| compound | space group | method | maximum shear piezoelectric coefficient d [pC/N] |
|---|---|---|---|
| Ca3GeS4 | Fmm2 | ML-r2SCAN and HSE06 | 27.7 |
| C16H15NO | P1 | ML-r2SCAN | 10.9 |
| Cs2S3 | Cmc21 | ML-r2SCAN+rVV10 and r2SCAN | 14.1 |
| CsCa(CO3)F | P-62m | ML-r2SCAN | 0.91 |
| Nd3MnAlSe7 | P63 | ML-r2SCAN and HSE06 | 45 |
| InAu2N3 | Cc | ML-r2SCAN | 9.6 |
| Ga2GeCaO6 | R3 | ML-r2SCAN+U and HSE06 | 12.7 |
| LiNbO3 | R3c | ML-r2SCAN | 98 |
| NbO(AsO4) | P1 | ML-r2SCAN | 17.5 |
| RbCd4In2AgSe8 | P31m | ML-r2SCAN+rVV10 and r2SCAN | 16.2 |
| SeF4 | P212121 | ML-r2SCAN+rVV10 and r2SCAN | 23.5 |
| Y3CoCrS7 | P63 | ML-r2SCAN and HSE06 | 12.7 |
| CdNi(TeO3)2 | P1 | ML-r2SCAN+U and HSE06 | 73 |
| Mg3Te2S | P3m1 | ML-r2SCAN+rVV10 and r2SCAN | 12.0 |
| SrBe3Zn6S4O6 | I-42d | ML-r2SCAN | 7.1 |
| BiCrWO6 | Pna21 | ML-r2SCAN+U and HSE06 | 13.1 |
| MgAu2(SeO4)4 | Fdd2 | ML-r2SCAN | 5.6 |
| ordered ZnSnSb1.5P0.5 | C2 | ML-r2SCAN+rVV10 and r2SCAN | 2.94 |
| La3WO7 | C2221 | ML-r2SCAN+U and HSE06 | 1.73 |
| Y3FeCrS7 | P63 | ML-r2SCAN and HSE06 | 11.6 |
| Ag2CdSiS4 | Pc | ML-r2SCAN and HSE06 | 16.6 |
| CdAlPS | R3m | ML-r2SCAN+rVV10 and r2SCAN | 3.13 |
| ZnInFeTeSe3 | P1 | ML-r2SCAN+rVV10 and r2SCAN | 8.5 |
| Fe3(OH)9·H2O | P21 | ML-r2SCAN+U and HSE06 | 5.0 |
| Li6SnWSe8 | F-43m | ML-r2SCAN | 8.4 |
| CsW(CO3)F | P-62m | ML-r2SCAN | 2.75 |
| SrGeB2Se6 | P1 | ML-r2SCAN | 38 |
| Ag8Cd4TiSi3S16 | P-4 | ML-r2SCAN+rVV10 and r2SCAN | 24.5 |
| YCrMoO6 | Pna21 | ML-r2SCAN+U and HSE06 | 5.4 |
| Y3SO7 | C2221 | ML-r2SCAN+U and HSE06 | 3.6 |
| NaScP2S6 | Fdd2 | ML-r2SCAN+rVV10 and r2SCAN | 5.7 |
| Sb4P3O16Se | Cm | ML-r2SCAN | 30.8 |